A fitted model's guesses for known or invented materials (not calculations):

We ran ML-r2SCAN+U on monoclinic Y$_{4}$SiNi$_{2}$GeO$_{12}$ [C2/m] and found that its hole mass is 3.16 m_e.
When the CdSeTe (Te content 50%)/CdSTe (Te content 87.5%) interface, strained to AlAs$_{0.25}$Sb$_{0.75}$ (001) is calculated with ML-HSE06 + SOC (remark: this method failed a lab check), the hole barrier from the first layer into the second is -0.30 eV.
When Ba on U's site in Ba2ScUS6 [P21/c] (in the growth that favours it most) is calculated with ML-r2SCAN+rVV10 with HSE06 band edges (remark: further charges may be stable), the formation energy with Fermi level in mid gap is 2.82 eV.
We ran an ML model of a learned potential on amorphous 60.1SiO$_{2}$–25.2Ta$_{2}$O$_{5}$–14.7Al$_{2}$O$_{3}$ (mol%) and found that its density is 4.05 g/cm³.
We ran ML-r²SCAN on amorphous Ti$_{24}$S$_{76}$ (remark: a learned potential made the glass) and found that its static dielectric constant is 15.3.
We ran ML-r2SCAN with HSE06's shift on amorphous Al74Si26 oxynitride with 22% N (remark: a learned potential made the glass; this method failed a lab check) and found that its predicted Tauc gap is 5.23 eV.
We ran ML-HSE on the (130) surface of orthorhombic BiCa$_{2}$PO$_{6}$ [Cmc2$_{1}$] (from the bulk band edges) and found that its ionization energy is 5.94 eV.
We ran ML-r2SCAN+rVV10 on orthorhombic In$_{16}$Li$_{4}$SrC$_{3}$ [Immm] and found that its plasma frequency is 4.11 eV.
When the (011) surface of monoclinic NbTmSr$_{2}$O$_{6}$ [P2$_{1}$/c] is calculated with ML-r²SCAN (remark: 4f levels left out), the ionization energy is 4.47 eV.
We ran ML-r²SCAN on KV2O5 [P21/c] and found that its bulk modulus is 33.3 GPa.
We ran ML-r²SCAN on the (001) surface of Y5In2Si2Rh2 [Fmmm] and found that its surface energy is 1.14 J/m2.
We ran ML-r²SCAN on hexagonal In$_{2}$C$_{3}$N$_{6}$ [P6$_{3}$/mcm] and found that its bulk modulus is 81 GPa.
We ran ML-r2SCAN+rVV10 on amorphous 56ZrO$_{2}$–23TiO$_{2}$–13SrO–8SiO$_{2}$ (mol%) (remark: a learned potential made the glass) and found that its density is 4.74 g/cm³.
When NaMn3Bi3Ir2Pd14 [I4/mmm] is calculated with ML-r²SCAN, the shear modulus is 45.0 GPa.
We ran ML-r²SCAN on orthorhombic CdCuTa [Cmcm] and found that its shear modulus is 48.5 GPa.
We ran ML-r²SCAN on the (10-1) surface of monoclinic NbPdTe$_{2}$ [P2$_{1}$/m] and found that its work function is 4.71 eV.